Machine-learning estimates, not calculations

beta-Ga2O3 in C2/m, single Ti atom replacing Ga as a nearest neighbour of the As_Ga substitutional defect | ML-predicted HSE06 (remark: shallow levels aren't counted) | ε(+3/+1) − E_V: 2.51 eV
2H-WS2 in P63/mmc, O at a S site paired with interstitial K | ML-predicted HSE06 | binding energy (positive if they attract) (O_S(0) + K_i(+1) → O_S–K_i(+1)): 0.14 eV